Estimated by a model fitted to DFT

## Ta(111) [Im-3m] with a FeAl₆(001) [Cmcm] overlayer
surrogate r2SCAN+rVV10 results
work of separation: 4.3 J/m²

## HgI₂(001) [P4₂/nmc] with a LaBi(100) [Fm-3m] overlayer
surrogate r2SCAN+rVV10 results
remark: this method failed a lab check: work of separation
work of separation: 0.61 J/m²

## Ca₂AsI(10-14) [R-3m] with a BaHCl(001) [P4/nmm] overlayer
surrogate r2SCAN+rVV10 results
work of separation: 0.77 J/m²

## Ni₂In₃(0001) [P-3m1] with a NbC(100) [Fm-3m] overlayer
surrogate r2SCAN+rVV10 results
work of separation: 1.31 J/m²

## CdCl₂(0001) [R-3m] with a GaN(111)A [F-43m] overlayer
surrogate r2SCAN+rVV10 results
work of separation: 0.68 J/m²

## KBr(110) [Fm-3m] with an YB₂(11-20) [P6/mmm] overlayer
surrogate r2SCAN+rVV10 results
remark: this method failed a lab check: work of separation
work of separation: 0.58 J/m²

## Bi₁₂SiO₂₀(100) [I23] with a PbTe(100) [Fm-3m] overlayer
surrogate r2SCAN+rVV10 results
work of separation: 0.65 J/m²

## P63/mmc Ru(0001) on Pnma LaFeO3(110)
surrogate r2SCAN+rVV10 results
remark: this method failed a lab check: work of separation
work of separation: 1.46 J/m²

## NbAu₂(11-20) [P6/mmm] with a Nb₆C₅(021) [C2/m] overlayer
surrogate r2SCAN+rVV10 results
work of separation: 3.22 J/m²

## Fm-3m GdSb(100) on Fm-3m LaSe(100)
surrogate r2SCAN+rVV10 results
work of separation: 1.54 J/m²

## LiPb(01-12) [R-3m] with a Ru(10-11) [P6₃/mmc] overlayer
surrogate r2SCAN+rVV10 results
work of separation: 2.77 J/m²

## SrSnO₃(010) [Pnma] with a Sn(100) [I4₁/amd] overlayer
surrogate r2SCAN+rVV10 results
remark: this method failed a lab check: work of separation
work of separation: 1.1 J/m²